Estimated by a model fitted to DFT

surrogate HSE06 gives the nearest-neighbour configuration of the Cl-on-N substitution and O substituting for N in bulk hexagonal BN a neutral binding energy of 1.1 eV.
ML-predicted HSE06 predicts that mobile interstitial Sn in the -2 charge state in AlAs (zinc-blende) has an activation energy for migration of 1.23 eV.
estimated HSE06 gives the Si_Al-O_i complex in w-AlN a binding energy (positive if they attract) (Si_Al(+1) + O_i(-2) → Si_Al–O_i(-1)) of 1.12 eV.
ML-predicted HSE06 predicts that B on C's site next to Mg on Si's site in 4H-SiC has a binding energy when E_F lies at the conduction band's bottom of -1.76 eV.
estimated HSE06 predicts that substitutional oxygen on the silicon sublattice next to substitutional sulfur on the silicon sublattice in diamond cubic Si (remark: shallow levels aren't counted) has a +1/0 level relative to the VBM of 0.8 eV.
surrogate HSE06 predicts that a complex of I replacing an O atom and substitutional Na on the Mg sublattice in MgO (Fm-3m) (remark: shallow levels aren't counted) has a transition level above valence band (+3/+2) of 0.12 eV.
ML-estimated HSE06 gives an extra, interstitial C atom next to interstitial N in alpha-quartz SiO2 (P3221) a binding energy with the Fermi level at the valence band's top of -1.02 eV.
estimated HSE06 gives a lutetium atom occupying a boron site next to a missing boron atom in cubic BAs (remark: shallow levels aren't counted) a E_C − ε(-1/-2) of 0.53 eV.
estimated r2SCAN gives Mn interstitial [+3] in HfSiO4 (I41/amd) (zircon-type) a kinetic barrier to long-range diffusion of 0.63 eV.
surrogate HSE06 predicts that a nearest-neighbor pair of a Zr atom occupying an In site and Se on the P site in zinc-blende InP (remark: shallow levels aren't counted) has an energy of the +2/0 transition above the valence band top of 1.33 eV.
estimated r2SCAN predicts that Fe migration by the interstitial mechanism in HfZrO4 (Pc) (ordered ferroelectric, charge +1) has a migration barrier of 1.94 eV.
ML-predicted HSE06 predicts that interstitial Cu beside a P_Si substitution in orthorhombic Si2N2O (remark: shallow levels aren't counted) has a ε(-1/-2) − E_V of 5.17 eV.